Surrogate-model predictions

Q: What does estimated HSE06 give for P on the Ga sublattice as a nearest neighbour of a vacancy left by a missing As atom in zinc-blende GaAs?
A: The binding energy with the Fermi level at the valence band's top is -0.18 eV.

Task: estimate the surrogate HSE06 result for interstitial Co and Zr at a site normally held by Hf on neighbouring sites in HfO2 (Pca21).
Answer: energy released by the reaction Zr_Hf(-1) + Co_i(-1) → Zr_Hf–Co_i(-2) 0.26 eV

Q: What does surrogate HSE06 give for Bi on the C site next to Pt at a C site in C (Fd-3m)?
A: The binding energy (positive if they attract) (Bi_C(-1) + Pt_C(-1) → Bi_C–Pt_C(-2)) is 2.64 eV.

Task: estimate the estimated HSE06 result for Mg on Al's site next to Mg on Al's site in corundum (Al2O3).
Answer: complex binding energy, Mg_Al(-1) + Mg_Al(-1) → Mg_Al–Mg_Al(-2) -0.51 eV

Q: What does ML-estimated HSE06 give for the nearest-neighbour pair of the N_i defect and Cu at an interstitial site in zinc-blende AlAs?
A: The association energy for Cu_i(+1) + N_i(0) → Cu_i–N_i(+1) is 0.47 eV.

Q: What does estimated HSE06 give for the nearest-neighbour pair of Te substituting for O and one K atom in place of a host Zn atom in wurtzite ZnO (P63mc)?
A: The binding energy of the pair in charge state +1 is 1.91 eV.

Task: estimate the ML-predicted HSE06 result for a K_La substitution paired with an oxygen vacancy in hexagonal La2O3.
Answer: E_B (neutral) 6.62 eV

Task: estimate the estimated HSE06 result for O at a site normally held by S with the Cl interstitial as its nearest neighbour in zinc-blende ZnS.
Answer: binding energy (positive if they attract) (Fermi level at the conduction band's bottom) 0.58 eV

Q: What does ML-estimated HSE06 give for an extra, interstitial K atom beside Ge at a Ga site in wurtzite GaN?
A: The binding energy (positive if they attract) (Fermi level at the valence band's top) is -0.44 eV.

Task: estimate the surrogate HSE06 result for the O_S-Na_i complex in molybdenite (MoS2) (P63/mmc).
Answer: neutral binding energy 0.1 eV

Q: What does surrogate HSE06 give for the Re-on-Sn substitution next to an interstitial Fe atom in rutile SnO2 (P42/mnm)?
A: The binding energy (positive if they attract) (Re_Sn(+2) + Fe_i(+1) → Re_Sn–Fe_i(+3)) is -0.48 eV.

Task: estimate the ML-HSE06 result for an interstitial Cu atom next to substitutional Si on the B site in hexagonal BN.
Answer: stabilization energy of the pair in Si_B(0) + Cu_i(+1) → Si_B–Cu_i(+1) 0.67 eV

Q: What does estimated HSE06 give for O occupying one Si site and interstitial Cu on neighbouring sites in 4H-SiC?
A: The binding energy (attraction positive) for O_Si(0) + Cu_i(0) → O_Si–Cu_i(0) is 2.19 eV.

Task: estimate the ML-HSE06 result for the Al_Cu-Sr_Cu complex in cuprite Cu2O.
Answer: E_B (neutral) 0.34 eV

Task: estimate the ML-HSE06 result for the Ta_Ga substitutional defect in the first coordination shell of Te substituting for O in monoclinic Ga2O3.
Answer: binding energy of the pair in charge state 0 0.26 eV

Q: What does surrogate HSE06 give for the Hf-on-Cd substitution as a nearest neighbour of a single Si atom replacing Cd in zinc-blende CdTe (F-43m)?
A: The neutral binding energy is 0.27 eV.